## ScTaMo4 in C2/m
ML-r2SCAN results
Young's modulus: 221 GPa